# Surrogate-model predictions

Within ML-r2SCAN+rVV10 on a learned potential's paths, yttrium diffusing interstitially in orthorhombic Y2SiAs [Cmcm] (path: the easiest) is found to have a migration energy of 0.97 eV. hexagonal ScCu2RbB2S6 [P63/m] was studied in ML-HSE06 hybrid DFT (remark: without LO-TO splitting), where its highest optical phonon frequency at Γ equals 889 cm⁻¹.